A fitted model's guesses.

Ti9Ni2Co (P4/mmm) by ML-r²SCAN => net magnetization 0.002 μB/atom
Sr3Ga3SbSi2O14 (P321), As on Sb's site, in the growth that favours it most by ML-r²SCAN with HSE06 band edges (remark: further charges may be stable) => defect formation energy of the 0 charge state for E_F at the valence band edge 0.00 eV
In11GaS12 (P21) by ML-r²SCAN+rVV10 shifted to the HSE06 gap => direct absorption onset at α = 1 μm⁻¹ 2.05 eV
monoclinic Ta2O5 (C2/c), titanium on the tantalum site (TiTa) by ML-r²SCAN with HSE06 band edges (remark: further charges may be stable) => charge-state transition level (0/1-) under the CBM 3.69 eV
orthorhombic Sr4Ga3Ge (Pmm2) by ML-r²SCAN => C12 19 GPa
orthorhombic Ca3Mn2Sn3 (Cmcm) by ML-r²SCAN => Im ε_inter at ħω = 0.75 eV 15.3
hexagonal Ca3CuHgO4F2 (P63mc) by ML-r²SCAN+rVV10 => electron eff. mass (ab plane) 2.28 m_0
orthorhombic NbMoPd4 (Pmmm) by ML-r²SCAN => smallest principal value of unscreened ħω_p 3.92 eV